Machine-learning estimates, not calculations

crystal  symmetry  system  theory  remark  result
BN  F-43m  Cl on N's site next to interstitial Fe  ML-estimated HSE06  shallow levels aren't counted  transition level above valence band (+2/+1) 3.48 eV
monoclinic HfO2  P21/c  Mn on Hf's site next to Sc on Hf's site  ML-predicted HSE06  shallow levels aren't counted  transition level above valence band (-1/-2) 2.09 eV
3C-silicon carbide  -  O–vacancy pair moving on the C sublattice, charge state 0  estimated HSE06  -  migration barrier 3.98 eV
cubic Sc2O3  Ia-3  Al on Sc's site next to Y on Sc's site  surrogate HSE06  shallow levels aren't counted  transition level below conduction band (0/-1) 0.1 eV
α-germanium  -  Co(i)-Bi(Ge) pair  surrogate HSE06  -  binding energy (positive if they attract) (between neutral defects) -0.09 eV
monoclinic gallia  -  Ge(Ga)-C(Ga) pair  ML-predicted HSE06  -  binding energy (positive if they attract) (C_Ga(+1) + Ge_Ga(+1) + 2 e⁻ → C_Ga–Ge_Ga(0)) 0.46 eV
alpha-quartz SiO2  P3221  Fe on Si's site next to Sb on Si's site  ML-HSE06  -  binding energy (positive if they attract) (Fe_Si(+1) + Sb_Si(+1) → Fe_Si–Sb_Si(+2)) -0.62 eV
m-zirconium oxide  -  In(Zr)-Fe(Zr) pair  surrogate HSE06  -  binding energy (positive if they attract) (Fe_Zr(-2) + In_Zr(-1) → Fe_Zr–In_Zr(-3)) -0.28 eV
wurtzite gallium(III) nitride  P63mc  Mn(i)-Va(N) pair  estimated HSE06  -  binding energy (positive if they attract) (v_N(+1) + Mn_i(+1) → v_N–Mn_i(+2)) 0.97 eV
IGZO  P2/m  Sn(Ga)-P(Zn) pair, an ordered alloy  ML-estimated HSE06  -  binding energy (positive if they attract) (Fermi level at the valence band's top) -0.96 eV
zincblende SiGe  -  Mg(Si)-C(Si) pair, an ordered alloy  ML-estimated HSE06  -  binding energy (positive if they attract) (C_Si(0) + Mg_Si(-1) → C_Si–Mg_Si(-1)) 0.33 eV
zincblende gallium(III) arsenide  -  Hf(Ga)-F(As) pair  ML-estimated HSE06  -  binding energy (positive if they attract) (F_As(-2) + Hf_Ga(+1) → F_As–Hf_Ga(-1)) 1.59 eV
wurtzite AlN  P63mc  interstitial Cr next to interstitial H  ML-HSE06  -  binding energy (positive if they attract) (between neutral defects) 2.87 eV
wurtzite zinc(II) oxide  P63mc  vanadium interstitial adjacent to a vacant O site  estimated HSE06  -  binding energy (positive if they attract) (v_O(+1) + vanadium_i(+2) → v_O–vanadium_i(+3)) 0.25 eV
MgO  Fm-3m  Al on Mg's site next to C on Mg's site  ML-predicted HSE06  -  binding energy (positive if they attract) (between neutral defects) 1.96 eV
zincblende cadmium telluride  -  Be(i) diffusion, charge state +2  surrogate r2SCAN  -  migration barrier 0.68 eV
rhombohedral LaAlO3  R-3c  Ga on La's site next to Y on Al's site  estimated HSE06  -  binding energy (positive if they attract) (between neutral defects) 0.52 eV
bixbyite indium sesquioxide  Ia-3  Ni(i)-Va(O) pair  ML-HSE06  -  binding energy (positive if they attract) (between neutral defects) 0.74 eV
HfSiO4  I41/amd  Nb on Hf's site next to a vacancy of Si  ML-predicted HSE06  -  binding energy (positive if they attract) (Nb_Hf(-1) + v_Si(-4) → Nb_Hf–v_Si(-5)) -1.01 eV
carbon  Fd-3m  Li(i)-Se(C) pair  ML-HSE06  -  binding energy (positive if they attract) (Se_C(+2) + Li_i(+1) → Se_C–Li_i(+3)) -1.97 eV
rutile germanium oxide  -  S–vacancy pair moving on the O sublattice, charge state +2  estimated HSE06  -  migration barrier 2.62 eV
WSe2  P63/mmc  Ba migration by the interstitial mechanism, bulk 2H, charge +2  estimated r2SCAN  -  migration barrier 1.63 eV
hexagonal lanthanum(III) oxide  -  Pd(i) diffusion, charge state +2  ML-estimated HSE06  -  migration barrier 1.12 eV
ZnTe  F-43m  Hf migration by the interstitial mechanism, zinc-blende, charge +4  surrogate HSE06  -  migration barrier 1.65 eV